Surrogate-model predictions

{"formula": "Ag(111)/Ti-terminated Ti₃AlC₂(0001) (312 MAX type) interface", "xc": "ML-estimated r²SCAN+rVV10", "remark": "this method has passed no lab check, and failed one on pairs that react", "interfacial work of separation [J m⁻²]": 3.29}
{"formula": "Ca(111)/Al₂O₃(112̄0) (corundum structure) interface", "xc": "ML-estimated r²SCAN+rVV10", "remark": "this method failed a lab check: a work of adhesion's change between two substrates", "interfacial work of separation [J m⁻²]": 1.44}
{"formula": "tetragonal Ir₃Si(001) grown on fcc Th(100)", "xc": "ML-estimated r²SCAN+rVV10", "interfacial work of separation [J m⁻²]": 4.78}
{"formula": "trigonal La₂O₂S(0001) grown on hexagonal CaIn₂P₂(0001)", "xc": "ML-estimated r²SCAN+rVV10", "interfacial work of separation [J m⁻²]": 0.82}
{"formula": "D03 Fe₃Al(100) grown on monoclinic MoO₂(010)", "xc": "ML-estimated r²SCAN+rVV10", "interfacial work of separation [J m⁻²]": 2.98}
{"formula": "cubic PbSe(100) grown on cubic BaZrO₃(100)", "xc": "ML-estimated r²SCAN+rVV10", "interfacial work of separation [J m⁻²]": 1.13}
{"formula": "P-6m2 TaN(11-20) on I-42m Cu2CdGeSe4(103)", "xc": "ML-estimated r²SCAN+rVV10", "remark": "this method failed a lab check: work of separation", "interfacial work of separation [J m⁻²]": 2.2}
{"formula": "cubic SrPd₂(110) grown on cubic GaAs(110)", "xc": "ML-estimated r²SCAN+rVV10", "remark": "this method failed a lab check: work of separation", "interfacial work of separation [J m⁻²]": 1.72}